Surrogate-model predictions for real and hypothetical materials (not calculations)

When La2Pd3Ge (R-3m) is calculated with ML-DFT-r2SCAN, the r.m.s. Fermi speed is 5.04 ×10⁵ m/s.

When tetragonal V5Tl2Bi (No. 140) is calculated with ML-DFT-r2SCAN, the r.m.s. Fermi speed is 1.88 ×10⁵ m/s.

We ran ML-r2SCAN+rVV10 on monoclinic ZnTe2F (No. 8) and found that its r.m.s. Fermi speed is 7.9 ×10⁵ m/s.

When VMnCu6 (P4/mmm) is calculated with ML-DFT-r2SCAN, the r.m.s. Fermi speed is 3.56 ×10⁵ m/s.

We ran ML-DFT-r2SCAN on tetragonal ScPdAl2 (No. 139) and found that its r.m.s. Fermi speed is 5.71 ×10⁵ m/s.

We ran ML-DFT-r2SCAN on hexagonal Sr18Zn6NiPd5Pt (No. 187) and found that its r.m.s. Fermi speed is 2.95 ×10⁵ m/s.

We ran ML-DFT-r2SCAN on orthorhombic Co12Ni5Ga (No. 71) and found that its r.m.s. Fermi speed is 3.76 ×10⁵ m/s.

We ran ML-DFT-r2SCAN on Mg3Si2 (R-3) and found that its r.m.s. Fermi speed is 5.44 ×10⁵ m/s.

When orthorhombic Ba3ZnAl4 (No. 59) is calculated with ML-DFT-r2SCAN, the r.m.s. Fermi speed is 3.65 ×10⁵ m/s.

We ran ML-DFT-r2SCAN on monoclinic Ir4Sc2Al3C3 (No. 15) and found that its r.m.s. Fermi speed is 3.16 ×10⁵ m/s.

We ran ML-DFT-r2SCAN on YGaPd5Si2 (P4/mmm) and found that its r.m.s. Fermi speed is 5.03 ×10⁵ m/s.

When ThTaB4 (Immm) is calculated with ML-DFT-r2SCAN, the r.m.s. Fermi speed is 7.16 ×10⁵ m/s.

We ran ML-r2SCAN+rVV10 on tetragonal ZrTaTiMo2 (No. 85) and found that its r.m.s. Fermi speed is 3.65 ×10⁵ m/s.

We ran ML-DFT-r2SCAN on monoclinic V5B2Se (No. 8) and found that its r.m.s. Fermi speed is 2.76 ×10⁵ m/s.

We ran ML-r2SCAN+rVV10 on monoclinic Ca3Zn2Sb4 (No. 12) and found that its r.m.s. Fermi speed is 4.66 ×10⁵ m/s.

We ran ML-DFT-r2SCAN on orthorhombic Sn3Zn (No. 51) and found that its r.m.s. Fermi speed is 8.9 ×10⁵ m/s.

When tetragonal CaNi4Ge2 (No. 136) is calculated with ML-DFT-r2SCAN, the r.m.s. Fermi speed is 3.38 ×10⁵ m/s.

We ran ML-DFT-r2SCAN on orthorhombic Nd3LiPt2GaSn2 (No. 38) and found that its r.m.s. Fermi speed is 4.65 ×10⁵ m/s.

We ran ML-DFT-r2SCAN on rhombohedral Mn4Co8PdSi3 (No. 166) and found that its r.m.s. Fermi speed is 3.61 ×10⁵ m/s.

We ran ML-DFT-r2SCAN on tetragonal LaRh2Bi2 (No. 129) and found that its r.m.s. Fermi speed is 4.31 ×10⁵ m/s.

We ran ML-DFT-r2SCAN on tetragonal W2Au3GaSn4 (No. 123) and found that its r.m.s. Fermi speed is 5.69 ×10⁵ m/s.

We ran ML-DFT-r2SCAN on Zr4AuGa (Pmmm) and found that its r.m.s. Fermi speed is 3.19 ×10⁵ m/s.

When triclinic BaPd6Al3 (No. 1) is calculated with ML-DFT-r2SCAN, the r.m.s. Fermi speed is 4.53 ×10⁵ m/s.

We ran ML-r2SCAN+rVV10 on rhombohedral Na2TiN (No. 160) and found that its r.m.s. Fermi speed is 5.56 ×10⁵ m/s.